Estimated by a model fitted to DFT

Q: What does ML-HSE06 give for the nearest-neighbour configuration of Zr occupying one Hf site and one Na atom in an interstitial position in polar orthorhombic HfO2?
A: The neutral binding energy is 0.41 eV.

Q: What does estimated HSE06 give for a Sn_Al substitution beside a Mg atom occupying an Al site in alpha-Al2O3?
A: The association energy for Mg_Al(-1) + Sn_Al(+1) → Mg_Al–Sn_Al(0) is 0.57 eV.